Sm8Pd7ZnSb16 (I-4m2) was studied in ML-DFT-r2SCAN, where its highest plasma frequency ω_p in any direction equals 4.22 eV.

Within ML-DFT-r2SCAN, La₂Ni₄AgSn₃ (P4̄m2) is found to have a highest plasma frequency ω_p in any direction of 4.16 eV.

Within ML-DFT-r2SCAN, Fe₆In₂P (Immm) is found to have a highest plasma frequency ω_p in any direction of 3.74 eV.

Within ML-DFT-r2SCAN, Sc₃Ni₂Si (Cmmm) is found to have a highest plasma frequency ω_p in any direction of 4.61 eV.

Within ML-DFT-r2SCAN, Y₄ZnBi₄Pd₆Au (I4̄) is found to have a highest plasma frequency ω_p in any direction of 3.09 eV.

Within ML-DFT-r2SCAN, Mg₃ScCo₁₂Ge₈ (Cmmm) is found to have a highest plasma frequency ω_p in any direction of 3.78 eV.

Within ML-DFT-r2SCAN, Sc₄Zn₂Cu₃Mo₂ (Pnma) is found to have a highest plasma frequency ω_p in any direction of 3.07 eV.

Within ML-DFT-r2SCAN, Ca3Zr2Zn5Pt3Rh2 (R-3m) is found to have a highest plasma frequency ω_p in any direction of 3.50 eV.